# Neural-network predictions for possibly hypothetical materials

At the ML-r2SCAN+rVV10 level, Li2GeI4 in R-3m shows a formation energy of -0.90 eV/atom.

At the ML-r²SCAN level, LaY2WBrO7 in P-3m1 shows a B0 of 89 GPa.

According to ML-r²SCAN, amorphous SiO2/HfO2 with an oxide layer of 75% P and 25% Sr (remark: a learned potential made the glass; this method failed a lab check; the HfO2 is largely crystalline) has a ΔVth of -0.615 V.

At the ML-r2SCAN+rVV10 level, MgHf6O12 in R-3 shows an estimated band gap of 0.00 eV.

According to ML-HSE06, Y2TiO5 in Pmn21 has a formation energy of -3.59 eV/atom.

At the ML-r²SCAN level, Yb2MnS4 in Fd-3m shows a ħω_p of 0.62 eV.

At the ML-r²SCAN level, Ni5InSe in P4/mmm shows an electron-phonon resistivity at 300 K of 29.6 micro-ohm cm.

According to ML-r2SCAN+rVV10 with HSE06 band edges, the tetragonal BaS3(001)/rhombohedral Al2O3(01-12) interface, fit 2 has a valence band offset of BaS3 with respect to Al2O3 of 2.16 eV.

At the ML-r2SCAN+rVV10 with HSE06 band edges level, the CuPd(110)–olivine-structured BeAl2O4(100) interface shows an n-type SBH of 5.52 eV.

At the ML-r²SCAN level, SiNiSnAs in P3m1 shows a ħω_p of 5.23 eV.

At the ML-r²SCAN level, a dilute Y dopant in face-centered cubic Rh shows an impurity solution energy relative to its pure element of -1.12 eV.

According to ML-r²SCAN, Ca6ThO8 in P-3 (remark: without LO-TO splitting) has a highest phonon wavenumber at q = 0 (without LO–TO splitting) of 580 cm-1.

According to ML-HSE06, a vacancy on the H sublattice in KH2S3 in P1 (remark: further charges may be stable) has a (0/-) thermodynamic transition level above the valence band edge of 1.52 eV.

According to ML-r2SCAN+rVV10, amorphous SiBN (atomic ratio Si:B:N = 15:75:10, 1.791 g/cc) (remark: a learned potential made the glass) has a Young modulus of 131 GPa.

According to ML-r2SCAN+rVV10, amorphous Ga-Ba-O-N (cation ratio Ga:Ba = 78:22, N/(N+O) = 0.37) (remark: a learned potential made the glass) has a density (d) of 5.34 g/cm^3.

According to ML-HSE06 with spin–orbit coupling, In0.5625Al0.125Ga0.3125P/InAs0.5P0.5 on GaAs0.3125P0.6875(001) (remark: this method failed a lab check) has a valence band offset of In0.5625Al0.125Ga0.3125P with respect to InAs0.5P0.5 of -0.59 eV.

According to ML-r²SCAN, the Al–B exchange defect in SrAl(BO3)F2 in Pmn21 (charge: 0) has a close anti-site pair energy of 2.28 eV.

At the ML-r²SCAN level, a neutral H vacancy in Hf3HN2 in P63/mmc (H-rich) shows a formation energy E_f of 1.43 eV.

At the ML-HSE06 level, an As atom occupying a Se lattice site in MoSeS in P-3m1 (remark: further charges may be stable) shows a (+/0) thermodynamic transition level above the valence band edge of 0.01 eV.

According to ML-r2SCAN+rVV10 with HSE06 band edges, monolayer WS2 on Ru(10-10) (remark: this method failed a lab check) has an n-type SBH of 0.87 eV.

At the ML-r2SCAN+rVV10 with HSE06 band edges level, the hexagonal BaNiO3(10-10)/cubic Mg3NF3(100) interface shows a valence band offset of BaNiO3 with respect to Mg3NF3 of -1.01 eV.

According to an ML model of a dielectric-dependent hybrid with spin–orbit coupling, the KSbO3/Ba0.5Sr0.5TiO3 heterojunction grown on SrTiO3(001) (remark: this method failed a lab check) has a conduction band offset of Ba0.5Sr0.5TiO3 with respect to KSbO3 of 2.59 eV.

According to ML-r²SCAN, the SiGe(001)/NiBi2 interface has an interface energy per unit area of 0.36 J m-2.

At the ML-r2SCAN+U level, CuBr2·4H2O in P21/c shows a formation energy of -0.98 eV/atom.

According to ML-r2SCAN with HSE06 band edges, the GaAs(001)/Ni2B interface (remark: this method failed a lab check) has an n-type SBH of 0.70 eV.

At the ML-r2SCAN+U and HSE06 level, CaMnO(SeO3) in C2 shows an ε∞ of 3.35.

According to ML-GGA-PBEsol, the (102) face of Sc9ZrIn2 in P4/mmm has a vacuum work function of 3.56 eV.

According to ML-r²SCAN, V3Zn3Fe8Ge6B6 in C2/c has a formation energy of -0.17 eV/atom.

According to ML-r²SCAN, the (110) face of CeZn12 in I4/mmm has a specific surface energy of 1.24 J m-2.

At the ML-r2SCAN+rVV10 level, monolayer ZrS2 supported on Co(0001) shows a Wad (unrelaxed) of 1.44 J m-2.

According to ML-r²SCAN, Rb2ZnF4 in I4/mmm has an estimated band gap of 5.25 eV.

According to ML-r²SCAN, Na2ZnAl5 in C2 has an estimated band gap of 0.00 eV.